Surrogate-model predictions

## film of HZO (101) (P-1) [baddeleyite (-101)] on barium peroxide (110) (I4/mmm)
surrogate r2SCAN+rVV10 results
work of separation W_sep: 1.24 J/m²

## film of titanium cobalt antimonide (100) (F-43m) on alumina (100) (C2/m)
surrogate r2SCAN+rVV10 results
work of separation W_sep: 0.82 J/m²

## Fm-3m CaF2(111) on I4/mmm Ca4As2O(001)
surrogate r2SCAN+rVV10 results
work of separation W_sep: 0.55 J/m²

## film of Nb5Ge3 (110) (I4/mcm) on Ta6S (001) (C2/c)
surrogate r2SCAN+rVV10 results
work of separation W_sep: 4.93 J/m²

## film of VTc (110) (Pm-3m) on Ag5SbS4 (110) (Cmc2_1)
surrogate r2SCAN+rVV10 results
remark: this method failed a lab check: work of separation
work of separation W_sep: 2.64 J/m²

## film of SrSn (111) (Cmcm) on VTc (100) (Pm-3m)
surrogate r2SCAN+rVV10 results
work of separation W_sep: 2.6 J/m²

## yttrium (0001) bonded to hafnium germanate (112)
surrogate r2SCAN+rVV10 results
remark: this method failed a lab check: a work of adhesion's change between two substrates
work of separation W_sep: 3.31 J/m²

## platinum (111) bonded to rhenium diboride (11−20)
surrogate r2SCAN+rVV10 results
remark: this method has passed no lab check, and failed one on pairs that react
work of separation W_sep: 4.84 J/m²

## Sn(100) on IrO2(100) (rutile structure)
surrogate r2SCAN+rVV10 results
remark: this method has passed no lab check, and failed one on pairs that react
work of separation W_sep: 2.29 J/m²

## Cmcm ZrSi2(010) on P63mc ZnS(10-10) [4H polytype]
surrogate r2SCAN+rVV10 results
remark: this method failed a lab check: work of separation
work of separation W_sep: 1.69 J/m²

## film of lithium telluride (110) (Fm-3m) on cadmium sulfide (110) (F-43m)
surrogate r2SCAN+rVV10 results
work of separation W_sep: 0.45 J/m²

## Fm-3m CaS(100) on I4/mmm Rb2CaH4(001)
surrogate r2SCAN+rVV10 results
work of separation W_sep: 0.24 J/m²

## film of NdZn (110) (Pm-3m) on LaNi2 (111) (Fd-3m)
surrogate r2SCAN+rVV10 results
work of separation W_sep: 2.1 J/m²

## Pnma GeSe(100) on R-3m KErTe2(10-14)
surrogate r2SCAN+rVV10 results
work of separation W_sep: 0.44 J/m²

## film of CuAu3 (100) (Pm-3m) on Ca3SnO (110) (Pm-3m)
surrogate r2SCAN+rVV10 results
remark: this method failed a lab check: work of separation
work of separation W_sep: 2.05 J/m²

## film of VIr3 (110) (Pm-3m) on copper germanium selenide (010) (Cc)
surrogate r2SCAN+rVV10 results
remark: this method failed a lab check: work of separation
work of separation W_sep: 3.15 J/m²